Within ML-r²SCAN+rVV10, Fr5SnBiTe3H4Au2 [P21/m] is found to have a compression modulus of 14 GPa. tetragonal YAlCr₂Ag₃Ge [P4/mmm] was studied in ML-r²SCAN, where its G equals 41 GPa. a trigonal CrPtIn₂(101̄0) slab [P3̄m1] was studied in ML-r²SCAN, where its E_surf equals 1.1 J/m². crystalline Al on amorphous ZrO2 was studied in ML-r²SCAN (remark: a learned potential made the glass; this method failed a lab check), where its effective metal work function equals 3.6 eV. monoclinic Ag₂Ti₄O₉ [C2/m] was studied in ML-r²SCANh, where its clamped-ion dielectric permittivity ε(∞) equals 4.8. Within ML-GGA-PBEsol, a trigonal Sr₃Cu₂FeO₉(101̄2) slab [P3̄m1] is found to have an E_surf of 0.9 J/m². Within ML-RPBE, a hexagonal AuSi₂(112̄1) slab [P6₄22] is found to have an E_ad of H using RPBE of -0.3 eV. monoclinic C₁₀H₁₀Cl₂ [P2₁] was studied in ML-r²SCAN+rVV10, where its predicted E_gap equals 3.8 eV. tetragonal Mn₅Ge₃ [I4/mcm] was studied in ML-GGA-PBEsol, where its E_f equals 0.0 eV atom⁻¹. Within ML-r²SCAN, monoclinic V₂Fe₄Al₃C₃ [C2/c] is found to have an E_f of -0.2 eV atom⁻¹. Within ML-r²SCAN+rVV10, Ba4Ra2Ge3Te6O6 [P2] (at 300 K) is found to have a lattice thermal conductivity κ_l in the absence of isotopic disorder of 0.9 W/(m·K). ML gallium(II) sulfide supported on vanadium nitride (100) was studied in ML-r²SCAN+rVV10 with HSE06 band edges (remark: this method failed a lab check), where its n-type barrier height equals 0.4 eV.